Neural-network predictions for known or invented materials (not calculations):

We ran an ML model of the study of adsorption in HSE06 (starting from r2SCAN's structures) on the (101) facet of barium strontium gold antimonide (BaSrAuSb) in P4/nmm, tetragonal and found that its adsorption energy of F by HSE06 is -1.8 eV.

When Si–As–Te–Se glass (16 at.% Si, 16 at.% As, 12 at.% Te and 56 at.% Se) is calculated with ML-r2SCAN+D3 (remark: a learned potential made the glass), the formation energy is -0.2 eV/atom.

When the (010) facet of hafnium titanium oxide (HfTi3O8) in P-1, triclinic is calculated with ML-r²SCAN, the ionization energy is 7.7 eV.

When SrMgIr4 intermetallic in F-43m, cubic is calculated with ML-r²SCAN, the formation energy is -0.2 eV/atom.

We ran ML-r2SCAN+rVV10 on the (01-14) facet of platinum tin telluride (Pt2SnTe3) in P-3m1, trigonal and found that its work function is 4.7 eV.

When the (130) surface of Mo4C3 in C2/m is calculated with ML-LDA, the work function is 4.6 eV.

We ran ML-HSE06 on the (010) C5H13NO surface in P2_12_12_1, orthorhombic (from the bulk band edges) and found that its ionization energy is 6.4 eV.

When the PbSnO3–BaHfxGe1−xO3 (x = 0.25) heterointerface, pseudomorphic on SrSnO3(001) is calculated with an ML model of a dielectric-dependent hybrid+SOC (remark: this method failed a lab check), the electron barrier from the first layer into the second is -0.2 eV.

We ran ML-r2SCAN+rVV10 on an Y2BiO2(001)/Nb(100) junction (remark: this method failed a lab check) and found that its work of separation is 2.6 J/m².

When Ti3Ni4PtO12 in R-3m is calculated with ML-r2SCAN+U, the formation energy is -2.0 eV/atom.

When Ag2Be9S10 in P-4m2 is calculated with ML-HSE06, the estimated band gap is 2.5 eV.

We ran ML-r²SCAN on Pr3Tl5 intermetallic in Cmcm, orthorhombic and found that its plasma frequency is 2.6 eV.

We ran an ML model of the study of a defect (r2SCAN, against HSE06's band edges) on Ru at an interstitial site in scandium(III) phosphate in I4_1/amd, tetragonal (remark: further charges may be stable) and found that its defect's formation energy in mid-gap, under the growth that favours it is 5.9 eV.

We ran ML-r2SCAN+rVV10 on the (10-10) facet of cobalt niobium telluride (CoNbTe2) in P3m1, trigonal and found that its surface energy is 0.8 J/m2.

When Co on ZnO(0001) is calculated with ML-r²SCAN, the interface energy is 2.5 J/m².

When tantalum zinc nitride (Ta3Zn3N) in Fd-3m, cubic is calculated with ML-r²SCAN, the shear modulus is 125 GPa.